Estimates for ideal, clean interfaces

| formula | method | W_sep [J m-2] |
|---|---|---|
| I-42d CuGaS2(101) on P-4m2 InGaP2(112) [zincblende (110)] | surrogate r²SCAN+rVV10 | 1 |
| Im-3m W(110) on P21/m TaS3(10-1) | surrogate r²SCAN+rVV10 | 1.7 |